| crystal | functional | remark | mass density (ρ) [g cm⁻³] |
|---|---|---|---|
| amorphous zirconium lanthanum oxide (Zr<sub>0.93</sub>La<sub>0.07</sub>O<sub>1.965</sub>) | ML-r2SCAN+rVV10 | a learned potential made the glass | 5.58 |
| amorphous Ge31Sn7Te62 | ML-r2SCAN+rVV10 | a learned potential made the glass | 5.58 |